Machine-learning estimates for possibly hypothetical materials (not first-principles results)

ML-r2SCAN on a learned potential's paths run on body-centered cubic V, Vac_V migration, path: the easiest finished: migration energy = 0.50 eV
ML-HSE06 on a learned potential's paths run on Zn2CdGe3Te2P4 (space group P1), V_Zn migration, ion charge: 2, path: the easiest finished: migration energy = 1.09 eV
ML-r2SCAN on a learned potential's paths run on Ga14Ge21As5 (space group Pmm2), V_Ge migration, path: the easiest finished: migration energy = 1.05 eV
ML-r2SCAN on a learned potential's paths run on ordered Ba4.8Sr3.2NiPd2 (space group Amm2), Pd_i migration, path: the easiest finished: migration energy = 0.61 eV
ML-r2SCAN on a learned potential's paths run on Au2O (space group Pn-3m), Au migration by the interstitial mechanism, charge: 1, path: the easiest finished: migration energy = 0.27 eV
ML-r2SCAN on a learned potential's paths run on Pr2ScGaO6 (space group P21/c), Pr migration by the vacancy mechanism, charge: 3, path: the easiest finished: migration energy = 3.52 eV
ML-r2SCAN on a learned potential's paths run on Na3(NO3)2(N3) (space group Fmmm), V_Na migration, ion charge: 1, path: the easiest finished: migration energy = 0.49 eV
ML-r2SCAN on a learned potential's paths run on V3Si4 (space group Cmcm), Si_i migration, path: the easiest finished: migration energy = 0.63 eV
ML-r2SCAN+rVV10 on a learned potential's paths run on Ca5Sb3F (space group I4/mcm), Ca_i migration, ion charge: 2, path: the easiest finished: migration energy = 0.28 eV
ML-HSE06 on a learned potential's paths run on Ca3In2O6 (space group I4/mmm), Ca migration by the vacancy mechanism, charge: 2, path: the easiest finished: migration energy = 0.63 eV
ML-r2SCAN on a learned potential's paths run on Ge3SiO8 (space group C2/m), Si migration by the interstitial mechanism, charge: 2, path: the easiest finished: migration energy = 1.51 eV
ML-r2SCAN on a learned potential's paths run on Ta15Ru (space group Pm-3m), V_Ta migration, path: the easiest finished: migration energy = 0.96 eV
ML-HSE06 on a learned potential's paths run on ZnTi2Se4 (space group Cmcm), Se migration by the interstitial mechanism, charge: -2, path: the easiest finished: migration energy = 0.27 eV
ML-HSE06 on a learned potential's paths run on Bi2B8O15 (space group P-1), B_i migration, ion charge: 2, path: the easiest finished: migration energy = 1.19 eV
ML-r2SCAN on a learned potential's paths run on Dy3CuSnS7 (space group P6_3), Dy_i migration, ion charge: 1, path: the easiest finished: migration energy = 1.44 eV
ML-r2SCAN on a learned potential's paths run on La2Mg2Ga2Ag9Au9 (space group R-3m), V_Ag migration, path: the easiest finished: migration energy = 0.54 eV
ML-r2SCAN on a learned potential's paths run on Ba8Hf3Sb4O24 (space group R3m), V_Sb migration, ion charge: 2, path: the easiest finished: migration energy = 2.80 eV
ML-r2SCAN on a learned potential's paths run on Mn2GeS4 (space group Fd-3m), V_S migration, path: the easiest finished: migration energy = 0.83 eV
ML-r2SCAN on a learned potential's paths run on rock-salt ZrAs, V_As migration, path: the easiest finished: migration energy = 2.20 eV
ML-HSE06 on a learned potential's paths run on CuIn5O6 (space group P2_1/m), O_i migration, path: the easiest finished: migration energy = 1.06 eV
ML-r2SCAN on a learned potential's paths run on Rh2FeAs (space group I4/mmm), V_Rh migration, path: the easiest finished: migration energy = 1.89 eV
ML-HSE06 on a learned potential's paths run on TiSn15S32 (space group R-3m), V_Ti migration, ion charge: 2, path: the easiest finished: migration energy = 1.96 eV
ML-HSE06 on a learned potential's paths run on SnSe (space group Pnma), V_Se migration, ion charge: -2, path: the easiest finished: migration energy = 0.64 eV
ML-HSE06 on a learned potential's paths run on Ba3As6O6N8 (space group P-3), V_Ba migration, ion charge: 2, path: the easiest finished: migration energy = 1.69 eV
ML-r2SCAN+rVV10 on a learned potential's paths run on Pt5RhK12 (space group P4mm), K migration by the vacancy mechanism, path: the easiest finished: migration energy = 0.38 eV
ML-r2SCAN on a learned potential's paths run on Ta3Cu24Mo3C4 (space group P-4b2), C_i migration, path: the easiest finished: migration energy = 1.19 eV
ML-r2SCAN on a learned potential's paths run on Sc5Ru4Au (space group P4/mmm), Sc migration by the interstitial mechanism, path: the easiest finished: migration energy = 0.46 eV
ML-r2SCAN on a learned potential's paths run on Mg4NiRh6As6 (space group Im-3m), Rh migration by the vacancy mechanism, path: the easiest finished: migration energy = 2.01 eV
ML-r2SCAN+rVV10 on a learned potential's paths run on Ba4SiP4 (space group P4_2/nmc), Si_i migration, ion charge: 3, path: the easiest finished: migration energy = 1.01 eV
ML-HSE06 on a learned potential's paths run on ZnBe15O16 (space group P-4m2), O migration by the vacancy mechanism, charge: -2, path: the easiest finished: migration energy = 2.35 eV
ML-HSE06 on a learned potential's paths run on Zn3BeSe4 (space group I-42m), Be migration by the interstitial mechanism, charge: 2, path: the easiest finished: migration energy = 0.82 eV
ML-HSE06 on a learned potential's paths run on HgSe (space group F-43m), Se migration by the interstitial mechanism, path: the easiest finished: migration energy = 0.13 eV